Estimated by a model fitted to DFT

Task: estimate the estimated r2SCAN result for C-vacancy-assisted migration of C-site Mn in carborundum in #186 (4H, q=0).
Answer: migration barrier 4.13 eV

Task: estimate the ML-predicted r2SCAN result for Ru interstitial migration in cubic SZn in #216 (zinc-blende, +1 charge state).
Answer: migration barrier 0.72 eV

Task: estimate the ML-predicted r2SCAN result for La migration by the interstitial mechanism in LiTaO3 in R3c (rhombohedral, charge +3).
Answer: migration barrier 2.56 eV

Task: estimate the estimated HSE06 result for Ni interstitial migration in orthorhombic F₃Y in #62 (orthorhombic, +1 charge state).
Answer: migration barrier 1.16 eV

Q: What does ML-estimated r2SCAN give for V(Sc)-mediated Hf(Sc) diffusion in cubic O₃Sc₂ in #206 (bixbyite, -2 charge state)?
A: The migration barrier is 3.17 eV.

Q: What does surrogate r2SCAN give for Al migration by the interstitial mechanism in Si in Fd-3m (diamond-cubic, charge -1)?
A: The migration barrier is 1.04 eV.